Estimates, from a fitted model

Table. ML-estimated static dielectric constant.
TcIn₃O₈: 21.5
K₂Ta₄Ni₄O₁₅: 19.9
Eu₂FeNbS₇: 19.4
Ba₀.₈₈Cd₀.₁₂TiO₃: 233
Ba₂LuTaO₆: 32.4
Y₂PdCoO₆: 15.2
Ba₃YbP₃O₁₂: 9.8
CaZnPt₂S₆: 14.3
GdLuO₃: 23.1
BaZrGe₁.₅Si₁.₅O₉: 9.5
Al₃Ga₁₀P₁₃: 10.8
KTa₀.₈Nb₀.₂O₃: 374
LiNdSb₂O₇: 15.9
Sr₂LaVO₆: 16.0
Ca₀.₉₉Mn₀.₀₁O: 12.2
CsNaTe: 8.5
Ag₂Si₂Pb₂O₇: 15.4
CsCeEuH₂O₂: 15.7
Ba₅TaSb₃O₁₅: 18.4
Tl2NiO2: 18.7
PrBe₃Sb₃: 20.6
FeMoO₉SeSr₃: 16.8
NiO₀.₉Se₀.₁: 12.7
K₃GaO₃: 8.4
CsCu0.05Mn0.95F3: 7.5
Ta₀.₁NbV₀.₀₀₆Cu₀.₀₀₇Bi₀.₉O₄.₀₂₂: 58
RbYb(WO₄)₂: 13.9
Ba₂LaAsO₆: 19.7
CaCo₀.₉₂Fe₀.₁₅₃₆Zn₀.₀₀₆₄Si₁.₉₂O₆: 8.6
GdWS₄Cl: 13.5
CdTiTa2O8: 35.3
TaTiInO₆: 36.9